Estimates from a network trained on simulations.

When Zn₃Sr₄Si₃O₁₃ [P4̄3n, #218] is calculated with ML-r²SCAN + spin-orbit coupling, the VB spin splitting is 0.0 meV.
When Immm Li2PdO2(001) on Pnma LaFeO3(100) is calculated with ML-r²SCAN+rVV10, the interface dipole potential step ΔV is -0.9 eV.